Neither calculated nor measured, every value below is a machine-learned model's estimate of what the named method would find. Some random noise has been added.

Note that the ML-HSE06 trapping energy (energy released when the neutral cluster binds one more neutral interstitial) for an interstitial Li atom added to a dopant-vacancy complex of composition Mg2V in Si (Fd-3m) is about 0.80 eV.
The association energy (energy released on pairing, with all species neutral) obtained with ML-HSE06 for Ru occupying one Ge site and a substitutional F atom side by side in germanium is 1.96 eV.
For a substitutional Ga atom at the Ge(001) face beneath a layer of ScCu2Ga (relaxed from COD 1524876) (remark: an idealized interface), the energy of segregation (dopant at the optimal interface site minus dopant in the semiconductor) expected from ML-r2SCAN is -0.6 eV.
The total association energy (energy released when the vacancy and all dopants come together, all species neutral) that ML-HSE06 assigns to the vacancy-centred SnGeV cluster in Si (Fd-3m) is about 1.8 eV.
Next is a pair of adjacent defects in Si (Fd-3m) comprising the H interstitial and interstitial Ti, where ML-HSE06 puts the binding energy (neutral pair relative to its separate neutral parts, positive if bound) at 1.54 eV.
Property: binding energy (cost of moving the two defects far apart, all species neutral); system: the 1NN complex of As on the Mg sublattice with the Bi-on-O substitution in rock-salt MgO; ML-HSE06 value: about 5.4 eV.
The ML-r2SCAN data give the bulk-to-interface transfer energy (dopant energy at the best interface site minus that in the semiconductor) for the Zn_i defect where V3Ge meets SiGe(001) (remark: an idealized interface) as -2.2 eV.
For one Mo atom in an interstitial position sitting between the Mo3Ge film and the Si(001) surface (remark: an idealized interface), the ML-r2SCAN minimum segregation energy (interface minus semiconductor interior, at the most favourable site) is -2.84 eV.
System: an extra Nb atom between lattice sites directly beside vanadium substituting for B in BN (P63/mmc); functional: ML-HSE06; binding energy (neutral pair relative to its separate neutral parts, positive if bound): 2.4 eV.
